# Estimates from a network trained on simulations for real and hypothetical materials

[ML-r2SCAN+rVV10 with HSE06 band edges] Li (110)–antifluorite-type Na2O (111) interface: ΦBn = 1.26 eV
[ML-r2SCAN+rVV10 with HSE06 band edges] Re(0001) on Y2Si2O7(110) (thortveitite structure): ΦBn = 2.33 eV
[ML-r2SCAN+rVV10 with HSE06 band edges] Hf(0001) on CaMoO4(001) (scheelite structure): ΦBn = 0.52 eV
[ML-r2SCAN+rVV10 with HSE06 band edges] TiN (001)–thortveitite-type Sc2Si2O7 (110) interface: ΦBn = 1.25 eV
[ML-r2SCAN+rVV10 with HSE06 band edges] Pt3Sn(111) on SnO(001) (litharge structure): ΦBn = -0.18 eV
[ML-r2SCAN+rVV10 with HSE06 band edges] Rh (111)–scheelite-type BaWO4 (001) interface: ΦBn = 2.36 eV
[ML-r2SCAN+rVV10 with HSE06 band edges] Ir(111) on MgWO4(−111) (wolframite structure): ΦBn = 1.30 eV
[ML-r2SCAN+rVV10 with HSE06 band edges] K (110)–scheelite-type LiYF4 (112) interface: ΦBn = 1.91 eV
[ML-r2SCAN+rVV10 with HSE06 band edges] Cd(0001) on Mg-ended KMgF3(001) (cubic perovskite structure): ΦBn = 4.33 eV
[ML-r2SCAN+rVV10 with HSE06 band edges] Mo (110)–zabuyelite-type Li2CO3 (001) interface: ΦBn = 3.33 eV
[ML-r2SCAN+rVV10 with HSE06 band edges] Cu (001)–rock salt-type BaO (110) interface: ΦBn = 0.76 eV
[ML-r2SCAN+rVV10 with HSE06 band edges] Rh (001)–rock salt-type LiF (110) interface: ΦBn = 6.23 eV
[ML-r2SCAN+rVV10 with HSE06 band edges] Sn (100)–GeO2 (0001) (quartz type) interface: ΦBn = 0.28 eV
[ML-r2SCAN+rVV10 with HSE06 band edges] CuPd (110)–rock salt-type BaO (001) interface: ΦBn = 1.80 eV
[ML-r2SCAN+rVV10 with HSE06 band edges] Tl(0001) on BeO(10−10) (wurtzite structure): ΦBn = 4.68 eV
[ML-r2SCAN+rVV10 with HSE06 band edges] Ni (001)–scheelite-type CaWO4 (112) interface: ΦBn = 1.36 eV
[ML-r2SCAN+rVV10 with HSE06 band edges] Ag (111)–fluorite-type CeO2 (110) interface: ΦBn = 1.10 eV
[ML-r2SCAN+rVV10 with HSE06 band edges] K(110) on LaScO3(100) (orthorhombic perovskite structure): ΦBn = 1.42 eV
[ML-r2SCAN+rVV10 with HSE06 band edges] Re (0001)–Al-terminated γ-LiAlO2-type LiAlO2 (101) interface: ΦBn = 3.18 eV
[ML-r2SCAN+rVV10 with HSE06 band edges] Ir(111) on La2SiO5(100) (X1 oxyorthosilicate structure): ΦBn = 3.47 eV
[ML-r2SCAN+rVV10 with HSE06 band edges] Sn(100) on Ca-ended CaSnO3(010) (orthorhombic perovskite structure): ΦBn = 0.42 eV
[ML-r2SCAN+rVV10 with HSE06 band edges] CoAl (110)–ZrO2-terminated cubic perovskite-type BaZrO3 (001) interface: ΦBn = 1.67 eV
[ML-r2SCAN+rVV10 with HSE06 band edges] TiAl (101)–rock salt-type KBr (110) interface: ΦBn = 1.38 eV
[ML-r2SCAN+rVV10 with HSE06 band edges] Ag (111)–wolframite-type MgWO4 (010) interface: ΦBn = 0.97 eV
[ML-r2SCAN+rVV10 with HSE06 band edges] Ni(001) on SrMoO4(112) (scheelite structure): ΦBn = 0.99 eV
[ML-r2SCAN+rVV10 with HSE06 band edges] Bi (0001)–rock salt-type CaO (001) interface: ΦBn = 3.65 eV
[ML-r2SCAN+rVV10 with HSE06 band edges] Nb (110)–In2O3 (0001) (corundum type) interface: ΦBn = -0.74 eV
[ML-r2SCAN+rVV10 with HSE06 band edges] Pt (001)–wolframite-type ZnWO4 (010) interface: ΦBn = 1.19 eV
[ML-r2SCAN+rVV10 with HSE06 band edges] Sb (0001)–sinoite-type Si2N2O (010) interface: ΦBn = 4.15 eV
[ML-r2SCAN+rVV10 with HSE06 band edges] CuAu (101)–lithium metasilicate-type Li2SiO3 (100) interface: ΦBn = 3.85 eV
[ML-r2SCAN+rVV10 with HSE06 band edges] Ni (111)–rutile-type SnO2 (101) interface: ΦBn = 0.05 eV
[ML-r2SCAN+rVV10 with HSE06 band edges] Os (0001)–ZrO2 (−111) (baddeleyite type) interface: ΦBn = 1.95 eV